Surrogate-model predictions

compound & symmetry & case & theory & remark & result \\
\hline
ordered Hf$_{0.5}$Zr$_{0.5}$O$_{2}$ & Pc & Mn at the Zr position next to F at the O position, alloy in an ordered configuration & ML-predicted HSE06 & shallow levels aren't counted & (2+/+) CTL above the VBM 0.88 eV \\
monoclinic hafnia & P2$_{1}$/c & N interstitial defect next to a Cu interstitial defect & surrogate HSE06 & shallow levels aren't counted & (0/2-) CTL above the VBM 3.47 eV \\
β-gallium(III) oxide & - & K interstitial defect next to an O vacancy defect & estimated HSE06 & shallow levels aren't counted & (3+/+) CTL above the VBM 2.4 eV \\
beta-silicon carbide & - & Cr at the C position next to C on the Si site & surrogate HSE06 & shallow levels aren't counted & (2+/+) CTL above the VBM 0.68 eV \\
α-aluminum oxide & R$\bar{3}$c & Ni interstitial defect next to N at the O position & estimated HSE06 & shallow levels aren't counted & (3+/2+) CTL above the VBM 0.65 eV \\